Learned estimates of DFT results for possibly hypothetical materials (not first-principles results)

Calculations on the (110) surface of Tl3VS4 (space group I-43m) (from the bulk band edges) with ML-r2SCAN+rVV10 yield an IP of 5.67 eV.
With an ML model of the study of adsorption in HSE06+D4 (starting from r2SCAN's structures), we obtain for the (100) surface of CoInGe (space group Pnma) an OH adsorption energy (HSE06+D4) of -0.13 eV.